ML estimates for materials that may not exist (not simulated directly):

ML-r²SCAN gives Co95Hf4W1 glass (remark: a learned potential made the glass) a density of 9.5 g/cm³.

ML-r2SCAN+rVV10 gives Hf0.71Zr0.21La0.08O0.92N0.694 glass (remark: a learned potential made the glass) a density of 8.7 g/cm³.

ML-r2SCAN+rVV10 predicts that Si0.84Zr0.16O1.357N0.429 glass (remark: a learned potential made the glass) has a density of 2.9 g/cm³.

ML-r2SCAN+rVV10 gives 38.9Ga2O3-61.1SiO2 glass (mol%) (remark: a learned potential made the glass) a density of 3.6 g/cm³.

ML-r2SCAN+rVV10 gives Sb35Si32Te33 glass (remark: a learned potential made the glass) a density of 5.0 g/cm³.

ML-r2SCAN+rVV10 gives amorphous Zn61In25Hf14 oxide (remark: a learned potential made the glass) a density of 6.7 g/cm³.

ML-r2SCAN+rVV10 predicts that 60.7TeO2-25.1GeO2-9.4TiO2-4.7Ga2O3 glass (mol%) (remark: a learned potential made the glass) has a density of 5.1 g/cm³.

ML-r2SCAN+rVV10 predicts that amorphous Zr67La20Ir13 oxide (remark: a learned potential made the glass) has a density of 6.1 g/cm³.

ML-r2SCAN+rVV10 predicts that 76.8ZrO2-13Al2O3-10.2ZnO glass (mol%) (remark: a learned potential made the glass) has a density of 5.1 g/cm³.

ML-r2SCAN+rVV10 gives 97SnO2-1WO3-2CaO glass (mol%) (remark: a learned potential made the glass) a density of 6.5 g/cm³.

ML-r2SCAN+rVV10 gives Sb25Ge41Se27Te7 glass (remark: a learned potential made the glass) a density of 5.3 g/cm³.

ML-r2SCAN+rVV10 predicts that 49.3Al2O3-50.7GeO2 glass (mol%) (remark: a learned potential made the glass) has a density of 3.8 g/cm³.

ML-r2SCAN+rVV10 gives 51.6ZrO2-14.5Ga2O3-11.3In2O3-22.6SnO2 glass (mol%) (remark: a learned potential made the glass) a density of 5.9 g/cm³.

ML-r²SCAN gives Fe17Co44P24Mo15 glass (remark: a learned potential made the glass) a density of 8.1 g/cm³.

ML-r2SCAN+rVV10 gives W20Ga8Te62Ag10 glass (remark: a learned potential made the glass) a density of 7.1 g/cm³.

ML-r2SCAN+rVV10 predicts that Si0.65Ca0.35O1.221N0.286 glass (remark: a learned potential made the glass) has a density of 2.8 g/cm³.